Estimates for ideal, clean interfaces

cubic tetrairon nitride (100)/α-Li3N (10-10) interface
functional: ML-predicted r2SCAN+rVV10
remark: this method failed a lab check: work of separation
work per unit area to separate the interface into two free surfaces: 2.38 J m⁻²

tetragonal molybdenum dioxide (100)/orthorhombic Pd2B (101) interface
functional: ML-predicted r2SCAN+rVV10
work per unit area to separate the interface into two free surfaces: 1.73 J m⁻²

strontium (111) deposited on BaO-terminated barium titanate (001) (cubic perovskite structure)
functional: ML-predicted r2SCAN+rVV10
remark: this method failed a lab check: a work of adhesion's change between two substrates
reversible work per unit area to separate the interface into two free surfaces: 0.44 J m⁻²

orthorhombic Ir3Si4 (100)/orthorhombic CaNb2O4 (010) interface
functional: ML-predicted r2SCAN+rVV10
remark: this method failed a lab check: work of separation
work per unit area to separate the interface into two free surfaces: 1.48 J m⁻²